Machine-learning estimates for possibly hypothetical materials (not first-principles results)

With ML-r2SCAN+rVV10, we obtain for monoclinic Y$_2$ScZrBi$_4$ in P2/m, No. 10 a states at Fermi level with spin-orbit coupling of 0.35 per eV per atom.